All results below come from a machine-learned surrogate that estimates what the named method would give; none is a calculation or measurement. Some random noise has been added.

For the binding energy Eb (positive = bound) for neutral pair from neutral constituents of Sr on Ga's site next to W on In's site in InGaZnO4 (P2/m, an ordered alloy), ML-hybrid DFT (HSE06) yields about 1.60 eV.
At the ML-DFT (r2SCAN) level, the interface segregation energy (lowest-energy interface site minus semiconductor bulk site) for a substitutional Be atom at the buried interface of La (fcc)-covered Ge (001) (remark: an idealized interface) is -1.5 eV.
Within the ML-DFT (r2SCAN) approximation, the relaxed work of adhesion for the Ru (0001)/BaSO$_4$ (100) junction incorporating N at a coverage of 0.17 ML (remark: not checked against measurements) takes the value 0.2 J/m^2.
For the B interstitial attached to a cluster of one P substituted next to a vacancy in silicon, we find the ML-hybrid DFT (HSE06) interstitial trapping energy (energy before capture minus energy after, neutral charge states throughout) to be 7.21 eV.
If you need the interstitial binding energy (relative to the existing neutral cluster and a distant neutral interstitial, positive if bound) for interstitial vanadium attached to a vacant site bordered by four Te in substitutional positions in germanium, ML-hybrid DFT (HSE06) gives about 1.2 eV.
Turning to Sn (100) on B-terminated ZrB$_2$ (0001) with F impurities at 6.2e14 cm⁻² trapped beneath the film (remark: not checked against measurements), the ML-DFT (r2SCAN) relaxed work of separation (cost per unit area of detaching the film, with the impurity on the more favourable face) amounts to 1.3 J/m^2.
For reference, the ML-DFT (r2SCAN) relaxed work of separation (cost per unit area of detaching the film, with the impurity on the more favourable face) for the Cr (110)/Sn-terminated Zr$_2$SnC (0001) junction incorporating an amount of B equivalent to 2/3 ML (remark: not checked against measurements) is about 1.8 J/m^2.
In the case of Fe at an interstitial site located at the Si (001)/Ba$_{0.8}$La$_{0.2}$O$_{1.1}$ boundary (remark: an idealized interface; a learned potential made the glass), the dopant segregation energy from ML-DFT (r2SCAN) is 0.20 eV.
With the ML-DFT (r2SCAN) functional, the work of separation (relaxed separated slabs minus the joined interface, per unit area, with the impurity on its preferred side) for the Tl (0001)/PtCoO$_2$ (11$\bar{2}$0) boundary decorated with C at a coverage of 1.12 ML (remark: not checked against measurements) works out to 0.1 J/m^2.
